# Machine-learning estimates for known or invented materials (not calculations)

At the ML-r²SCAN+rVV10 level, Ni2Si(100) covered by LaPd3(111) (remark: this method failed a lab check) shows a separation work of 3.09 J/m².
According to ML-r²SCAN+rVV10, Im-3m Ta(100) on P63/mcm Ti5Si3(0001) (remark: this method failed a lab check) has a separation work of 4.45 J/m².
At the ML-r2SCAN level, PbHfSiO5 (space group C2/c, No. 15) shows a shear elastic modulus of 56 GPa.
At the ML-r2SCAN level, TiTe deposited on SiGe(001) shows an interface energy of 0.62 J/m².
According to ML-r²SCAN+rVV10 with HSE06 band edges, P-4m2 Si3Ge(110) [diamond structure (100)] on F-43m TaRuSb(110) has a valence band lineup (Si3Ge measured from TaRuSb) of 0.32 eV.
According to an ML model of the study of adsorption in HSE06 (starting from r²SCAN+rVV10's structures), Sr2MgHfS5(100) surface (space group Cmc21, No. 36) has a S adsorption energy (HSE06) of -0.05 eV.
At the ML-r²SCAN with HSE06's shift level, amorphous Mn54B26Al20 oxynitride with 33% N (remark: a learned potential made the glass; this method failed a lab check) shows a predicted Eg (Tauc) of 3.49 eV.
According to ML-r²SCAN+rVV10 with HSE06 band edges, a CaSe(100)/InGaAs2(100) [zincblende (110)] stack, coincidence cell 2 has a valence band lineup (CaSe measured from InGaAs2) of -0.98 eV.